Machine-learning estimates, not calculations

ML-r2SCAN+rVV10 predicts that I4₁md TaP (001) on Im3̄m Cs (110) has a work of interfacial separation of 0.86 J/m^2.

ML-r2SCAN+rVV10 gives Fm3̄m ZrC (100) on R3̄m NaInS₂ (101̄1) (remark: this method failed a lab check: work of separation) a work of interfacial separation of 0.53 J/m^2.

ML-r2SCAN+rVV10 predicts that P3̄m1 TiTe₂ (0001) on C2/m In₂Si₂O₇ (110) (remark: this method failed a lab check: work of separation) has a work of interfacial separation of 0.41 J/m^2.

ML-r2SCAN+rVV10 predicts that R3̄c LaAlO₃ (112̄0) on P2/c Lu₂WO₆ (001) has a work of interfacial separation of 2.28 J/m^2.

ML-r2SCAN+rVV10 predicts that Pm3̄m TmIn₃ (110) on Fd3̄m Si (110) (remark: this method failed a lab check: work of separation) has a work of interfacial separation of 2.13 J/m^2.

ML-r2SCAN+rVV10 gives Fm3̄m ThP (100) on Cmcm TaB (111) a work of interfacial separation of 2.36 J/m^2.

ML-r2SCAN+rVV10 gives Fm3̄m PtIn₂ (110) on C2/m Pt₃Si (101̄) a work of interfacial separation of 2.57 J/m^2.

ML-r2SCAN+rVV10 predicts that P4/mbm Hf₃Ge₂ (110) on P4₂/mnm RuIn₃ (101) (remark: this method failed a lab check: work of separation) has a work of interfacial separation of 3.1 J/m^2.

ML-r2SCAN+rVV10 predicts that Pnma GeS (100) on Pnma BeAl₂O₄ (100) has a work of interfacial separation of 1.17 J/m^2.

ML-r2SCAN+rVV10 predicts that I4/mmm MoSi₂ (101) on Fm3̄m ErAs (100) has a work of interfacial separation of 1.76 J/m^2.

ML-r2SCAN+rVV10 gives Pbca HfO2(010) on P21/c La2SiO5(100) a work of interfacial separation of 1.87 J/m^2.

ML-r2SCAN+rVV10 gives Pm3̄m ScF₃ (110) on Fd3̄m Lu₂Ti₂O₇ (110) a work of interfacial separation of 0.96 J/m^2.

ML-r2SCAN+rVV10 gives P6₂22 TaGe₂ (101̄0) on Fm3̄m YH₂ (111) a work of interfacial separation of 2.02 J/m^2.

ML-r2SCAN+rVV10 gives P6₃/mmc Hf (101̄0) on Cmcm TiSi₂ (021) a work of interfacial separation of 3.81 J/m^2.

ML-r2SCAN+rVV10 predicts that Fm-3m HoN(100) on P-43m Cu3VSe4(100) has a work of interfacial separation of 1.09 J/m^2.

ML-r2SCAN+rVV10 predicts that P4₁32 Mo₃Al₂C (100) on Fm3̄m Au (111) has a work of interfacial separation of 2.96 J/m^2.

ML-r2SCAN+rVV10 predicts that Pm3̄n Mo₃Ga (110) on R3̄m Pt₂Te₃ (0001) has a work of interfacial separation of 2.39 J/m^2.

ML-r2SCAN+rVV10 gives P6/mmm FeSn (101̄0) on P4/mmm PdHg (110) a work of interfacial separation of 2.06 J/m^2.

ML-r2SCAN+rVV10 predicts that C2/c Cu₆Sn₅ (100) on Fm3̄m Ca (100) has a work of interfacial separation of 1.85 J/m^2.

ML-r2SCAN+rVV10 gives Fm-3m LiI(111) on P-3m1 SrMg2Sb2(10-11) a work of interfacial separation of 0.42 J/m^2.

ML-r2SCAN+rVV10 predicts that F-43m LiAlSi(110) on R-3m LiCoO2(10-14) has a work of interfacial separation of 1.88 J/m^2.

ML-r2SCAN+rVV10 gives P6/mmm LaCu2(10-11) on P42/mnm MoO2(100) a work of interfacial separation of 1.99 J/m^2.

ML-r2SCAN+rVV10 predicts that I41md NbAs(103) on Fm-3m BaSe(100) (remark: this method failed a lab check: work of separation) has a work of interfacial separation of 0.57 J/m^2.

ML-r2SCAN+rVV10 predicts that C2/c Ta6S(100) on P63/mmc Ti2InN(0001) has a work of interfacial separation of 4.02 J/m^2.